| formula | space group | method | shear-wave speed c_s [km/s] |
|---|---|---|---|
| Hf5TaSnSe6 | I4/m, no. 87 | ML-r2SCAN | 2.20 |